Output of a DFT surrogate for real and hypothetical materials (not calculations)

a-Al23.9Hf9.7Zr3.7O62.7 | ML-r2SCAN+rVV10 (remark: a learned potential made the glass) | formation energy relative to the pure elements: -3.41 eV per atom
amorphous C58Si42 at 1.872 g/cm³ | ML-r2SCAN+rVV10 (remark: a learned potential made the glass) | formation energy relative to the pure elements: 0.50 eV per atom
amorphous Si19Ag8S73 | ML-r2SCAN+rVV10 (remark: a learned potential made the glass) | formation energy relative to the pure elements: -0.29 eV per atom
amorphous Ti86Hf14 oxynitride with 83% N | ML-r2SCAN+rVV10 (remark: a learned potential made the glass) | formation energy relative to the pure elements: -1.97 eV per atom
a-HfGeAsSe (atomic ratio Hf:Ge:As:Se = 17:25:28:30) | ML-r2SCAN+rVV10 (remark: a learned potential made the glass) | formation energy relative to the pure elements: -0.43 eV per atom
a-Ge16.1In15.1Hf4.7O64.2 | ML-r2SCAN+rVV10 (remark: a learned potential made the glass) | formation energy relative to the pure elements: -2.03 eV per atom
a-B27.7P6.4Al3.4O62.5 | ML-r2SCAN+rVV10 (remark: a learned potential made the glass) | formation energy relative to the pure elements: -2.54 eV per atom
amorphous In61N21Zn18 oxide | ML-r2SCAN+rVV10 (remark: a learned potential made the glass) | formation energy relative to the pure elements: -1.73 eV per atom
a-GeTeSe (atomic ratio Ge:Te:Se = 16:23:61) | ML-r2SCAN+rVV10 (remark: a learned potential made the glass) | formation energy relative to the pure elements: -0.05 eV per atom
a-Al20.7Zn14.2P5.7O59.4 | ML-r2SCAN+rVV10 (remark: a learned potential made the glass) | formation energy relative to the pure elements: -2.63 eV per atom
amorphous Si48Zr25Al22Ti5 oxide | ML-r2SCAN+rVV10 (remark: a learned potential made the glass) | formation energy relative to the pure elements: -3.17 eV per atom
amorphous Zr66Ta25Mg9 oxide | ML-r2SCAN+rVV10 (remark: a learned potential made the glass) | formation energy relative to the pure elements: -3.45 eV per atom
71ZnO–20Ga2O3–9In2O3 glass (mol%) | ML-r2SCAN+rVV10 (remark: a learned potential made the glass) | formation energy relative to the pure elements: -1.73 eV per atom
amorphous Al37Hf27Ag23Sn13 oxide | ML-r2SCAN+rVV10 (remark: a learned potential made the glass) | formation energy relative to the pure elements: -2.77 eV per atom
a-GeSbTeS (atomic ratio Ge:Sb:Te:S = 25:26:16:33) | ML-r2SCAN+rVV10 (remark: a learned potential made the glass) | formation energy relative to the pure elements: -0.07 eV per atom
a-GeSbTeSe (atomic ratio Ge:Sb:Te:Se = 30:21:14:35) | ML-r2SCAN+rVV10 (remark: a learned potential made the glass) | formation energy relative to the pure elements: -0.06 eV per atom